Estimated by a model fitted to DFT

According to ML-estimated r2SCAN+rVV10, Cu(100) (Fm-3m) deposited on CaMoO4(001) (I4_1/a) (remark: this method failed a lab check: work of separation) has a separation work of 0.86 J m-2.
According to ML-estimated r2SCAN+rVV10, NiSi2(111) (Fm-3m) deposited on AgInO2(01-12) (R-3m) (remark: this method failed a lab check: work of separation) has a separation work of 1.56 J m-2.
At the ML-estimated r2SCAN+rVV10 level, PdCu3(100) (Pm-3m) deposited on BaMoO3(100) (Pm-3m) shows a separation work of 1.9 J m-2.
At the ML-estimated r2SCAN+rVV10 level, Sc2C(0001) (P-3m1) deposited on ZrTe2(0001) (P-3m1) shows a separation work of 1.96 J m-2.
At the ML-estimated r2SCAN+rVV10 level, Mo(110) (Im-3m) deposited on ScNbO4(11-1) (P2/c) (remark: this method failed a lab check: work of separation) shows a separation work of 1.93 J m-2.
According to ML-estimated r2SCAN+rVV10, Nb3Ge(111) (Pm-3n) deposited on NbAs(101) (I4_1md) has a separation work of 3.33 J m-2.
At the ML-estimated r2SCAN+rVV10 level, Ta2GaC(0001) (P6_3/mmc) deposited on SrSe(100) (Fm-3m) (remark: this method failed a lab check: work of separation) shows a separation work of 1.2 J m-2.
According to ML-estimated r2SCAN+rVV10, Ti2O(0001) (P-3m1) deposited on MnPS3(001) (C2/m) (remark: this method failed a lab check: work of separation) has a separation work of 3.44 J m-2.
According to ML-estimated r2SCAN+rVV10, Hf5Si3(10-10) (P6_3/mcm) deposited on SrNbO3(100) (Pnma) has a separation work of 2.84 J m-2.
At the ML-estimated r2SCAN+rVV10 level, NiSi2(110) (Fm-3m) deposited on Ir(110) (Fm-3m) shows a separation work of 5 J m-2.
At the ML-estimated r2SCAN+rVV10 level, TmNiSb(110) (F-43m) deposited on RbLaO2(10-14) (R-3m) shows a separation work of 0.96 J m-2.
According to ML-estimated r2SCAN+rVV10, R-3m Bi2Te2Se(0001) on Pnnm FeP2(001) has a separation work of 0.73 J m-2.
According to ML-estimated r2SCAN+rVV10, Ti3AlC2(0001) (P6_3/mmc) deposited on Pm(0001) (P6_3/mmc) has a separation work of 2.92 J m-2.
According to ML-estimated r2SCAN+rVV10, BeSiN2(010) (Pna2_1) deposited on AgCd2GaS4(100) (Pmn2_1) has a separation work of 1.23 J m-2.
At the ML-estimated r2SCAN+rVV10 level, Cmc21 Bi2SiO5(110) on Pnma BaCu2Se2(100) shows a separation work of 0.99 J m-2.
At the ML-estimated r2SCAN+rVV10 level, Os(0001) in contact with BeAl2O4(101) (olivine structure) (remark: this method failed a lab check: a work of adhesion's change between two substrates) shows an ideal work of separation (W_sep) of 1.39 J m-2.
At the ML-estimated r2SCAN+rVV10 level, Pt(001) in contact with Nb2O5(110) (B-type pentoxide structure) (remark: this method failed a lab check: a work of adhesion's change between two substrates) shows an ideal work of separation (W_sep) of 1.13 J m-2.
According to ML-estimated r2SCAN+rVV10, Ti2GaN(10-10) (P6_3/mmc) deposited on PtGe2(101) (Pnnm) has a separation work of 1.83 J m-2.
According to ML-estimated r2SCAN+rVV10, MoP(0001) (P-6m2) deposited on TiW(100) (Fd-3m) [bcc (100)] has a separation work of 4.99 J m-2.
According to ML-estimated r2SCAN+rVV10, Nb2GaC(0001) (P6_3/mmc) deposited on Pd4S(001) (P-42_1c) has a separation work of 4.78 J m-2.
According to ML-estimated r2SCAN+rVV10, Fm-3m Cu(111) on Pbcm CaNb2O4(011) (remark: this method failed a lab check: work of separation) has a separation work of 1.72 J m-2.
According to ML-estimated r2SCAN+rVV10, Re(0001) in contact with Sr-ended SrZrO3(101) (orthorhombic perovskite structure) (remark: this method failed a lab check: a work of adhesion's change between two substrates) has an ideal work of separation (W_sep) of 1.05 J m-2.
At the ML-estimated r2SCAN+rVV10 level, Ca4Al6O13(100) (I-43m) deposited on AlSb(100) (F-43m) shows a separation work of 1.1 J m-2.
According to ML-estimated r2SCAN+rVV10, Na(110) (Im-3m) deposited on Sr2PdO3(001) (Immm) (remark: this method failed a lab check: work of separation) has a separation work of 0.61 J m-2.